Approximate values: calculated results with some random noise added.

In the case of rocksaline MgMoN₂(0001)/tetragonal Zr₃GeO₈(101), the conduction band step from the substrate to the film from approximate r2SCAN+rVV10 with HSE06 band edges is about 0.37 eV.
Result for cubic silver phosphate (110)/orthorhombic lanthanum yttrium oxide (100), approximate r2SCAN+rVV10 with HSE06 band edges level, conduction band step from the substrate to the film: -5.1 eV.
For Pn-3m SiC2N4(111) on P63/m AcBr3(10-10), the conduction band step from the substrate to the film expected from approximate r2SCAN+rVV10 with HSE06 band edges is 1.3 eV.
The entry for P42/mnm SnO2(110) on P63/mmc InGaO3(10-12) records the approximate r2SCAN+rVV10 with HSE06 band edges conduction band step from the substrate to the film as about -0.63 eV.
The approximate r2SCAN+rVV10 with HSE06 band edges number for the conduction band step from the substrate to the film of Pnnm OsP2(001) on P-3m1 Cs2PtC2(10-10) is -1.26 eV.
Entry for tetragonal barium orthostannate (001)/orthorhombic lead chloride (100): approximate r2SCAN+rVV10 with HSE06 band edges conduction band step from the substrate to the film = 3.34 eV.
The conduction band step from the substrate to the film obtained with approximate r2SCAN+rVV10 with HSE06 band edges for mullite-type Bi₂Al₄O₉(100)/tetragonal boron arsenate (100) is about 2.43 eV.
The approximate r2SCAN+rVV10 with HSE06 band edges data give the conduction band step from the substrate to the film for cubic titanium cobalt antimonide (100)/tetragonal copper zinc germanium selenide (001) as 0.39 eV.
Q: What is the approximate r2SCAN+rVV10 with HSE06 band edges conduction band step from the substrate to the film for Fd-3m Co3O4(100) on P4/nmm NdSF(001) (remark: 4f levels left out)? A: 1.1 eV.
This section concerns orthorhombic SrN₆(011)/cuprite cuprous oxide (110), whose conduction band step from the substrate to the film in approximate r2SCAN+rVV10 with HSE06 band edges is 1.8 eV.
Using approximate r2SCAN+rVV10 with HSE06 band edges, we find that the conduction band step from the substrate to the film for Cmcm InBr(110) on P42/nmc ZrO2(100) is about -1.12 eV.
In this work, the conduction band step from the substrate to the film for monoclinic arsenic telluride (001)/orthorhombic calcium bromide (100) at the approximate r2SCAN+rVV10 with HSE06 band edges level is about -1.8 eV.
Entry for cubic ScPdSb(110)/tetragonal magnesium fluoride (110): approximate r2SCAN+rVV10 with HSE06 band edges conduction band step from the substrate to the film = -1.95 eV.
The short answer is that the approximate r2SCAN+rVV10 with HSE06 band edges conduction band step from the substrate to the film for Amm2 BaTiO3(010) on F-43m CdTe(110) is -0.1 eV.
The entry for cubic chromium nitride (100)/titanium dioxide (100) [P4₂/mnm] records the approximate r2SCAN+rVV10 with HSE06 band edges conduction band step from the substrate to the film as about -0.52 eV.
The approximate r2SCAN+rVV10 with HSE06 band edges prediction for the conduction band step from the substrate to the film of R-3m KLaS2(10-14) on Ia-3d Y3Al5O12(100) is about -1.49 eV.
When cubic barium zirconate (110)/hexagonal SrIn₂P₂(101̄0) is treated with approximate r2SCAN+rVV10 with HSE06 band edges, the conduction band step from the substrate to the film is about -0.2 eV.
